Output of a DFT surrogate (not calculations):

Sc$_6$V$_3$Zn$_3$Cr$_4$O$_{24}$ (space group P$\bar{1}$, no. 2) / ML-r2SCAN+U / vib. free energy (1000 K): -181 meV per atom
yttrium silver oxide (YAgO$_2$) (space group P3m1, no. 156) / ML-r2SCAN / vib. free energy (1000 K): -320 meV per atom
ordered CuCd$_{0.5}$Mg$_{0.5}$Te$_{1.5}$S$_{0.5}$ (space group P$\bar{6}$m2, no. 187) / ML-r2SCAN+rVV10 / vib. free energy (1000 K): -467 meV per atom
SrCa4Cr4GaCuTe13 (space group F-43m) / ML-r2SCAN+rVV10 / vib. free energy (1000 K): -481 meV per atom
Ca$_2$SnTeO$_6$ (space group P2$_1$/c, no. 14) / ML-r2SCAN / vib. free energy (1000 K): -245 meV per atom
calcium cadmium selenide (Ca$_2$CdSe$_3$) (space group C2/c, no. 15) / ML-r2SCAN / vib. free energy (1000 K): -456 meV per atom
Pr3Bi (space group Fm-3m) / ML-r2SCAN+rVV10 / vib. free energy (1000 K): -592 meV per atom
calcium silver antimonide (CaAgSb) (space group Pnma, no. 62) / ML-r2SCAN / vib. free energy (1000 K): -500 meV per atom
yttrium orthosilicate (space group I4$_1$/amd, no. 141) / ML-r2SCAN / vib. free energy (1000 K): -187 meV per atom
intermetallic CaPd$_2$Ga$_2$ (space group I4/mmm, no. 139) / ML-r2SCAN / vib. free energy (1000 K): -441 meV per atom
BeZn2P2 (space group R3) / ML-r2SCAN / vib. free energy (1000 K): -310 meV per atom
Sr$_2$AlO$_3$Cl (space group P4/nmm, no. 129) / ML-r2SCAN+U+rVV10 / vib. free energy (1000 K): -258 meV per atom